Surrogate-model predictions

We ran surrogate HSE06 on Al on C's site next to interstitial O in C (Fd-3m) (remark: shallow levels aren't counted) and found that its +1/0 level relative to the VBM is 1.25 eV. When I substituting for N next to S replacing a N atom in wurtzite AlN is calculated with ML-HSE06 (remark: shallow levels aren't counted), the ε(+3/+1) referenced to the valence band edge is 3.93 eV. When a nickel interstitial defect neighboring a vanadium interstitial defect in Si is calculated with estimated HSE06 (remark: shallow levels aren't counted), the transition level above valence band (+2/+1) is 0.29 eV. We ran ML-predicted HSE06 on a nearest-neighbor pair of molybdenum substituting for aluminum and gallium at an aluminum site in alpha-Al2O3 (remark: shallow levels aren't counted) and found that its location of ε(0/-1) above the valence band edge is 6.22 eV. We ran ML-predicted HSE06 on Al at a site normally held by Si and the N-on-Si substitution on neighbouring sites in 4H-SiC (remark: shallow levels aren't counted) and found that its 0/-1 level relative to the VBM is 2.4 eV. We ran ML-predicted HSE06 on the Sc_Hf-Si_Hf pair in monoclinic HfO2 (remark: shallow levels aren't counted) and found that its ε(0/-1) referenced to the valence band edge is 0.98 eV. We ran surrogate HSE06 on magnesium in place of one gallium atom beside a Br_As substitution in zinc-blende GaAs (remark: shallow levels aren't counted) and found that its ε(+1/-1) − E_V is 1.28 eV. When the B_Ga substitutional defect next to a single Nb atom replacing Ga in wurtzite GaN is calculated with surrogate HSE06 (remark: shallow levels aren't counted), the position of the +2/+1 level above the VBM is 2.11 eV. When a Br_P substitution next to Hf at a Ga site in zinc-blende GaP is calculated with surrogate HSE06 (remark: shallow levels aren't counted), the transition level above valence band (+1/0) is 2.16 eV. We ran estimated HSE06 on a nearest-neighbor pair of a vacancy on the nitrogen site and a nitrogen vacancy in beta-Si3N4 (P63/m) (remark: shallow levels aren't counted) and found that its position of the -3/-4 level above the VBM is 5.7 eV. We ran ML-estimated HSE06 on a Mg_B substitution paired with Y at a B site in bulk hexagonal BN (remark: shallow levels aren't counted) and found that its position of the +2/+1 level above the VBM is 0.21 eV. We ran estimated HSE06 on Fe on Ga's site next to Si on Ga's site in beta-Ga2O3 (C2/m) (remark: shallow levels aren't counted) and found that its position of the +1/0 level above the VBM is 3.34 eV.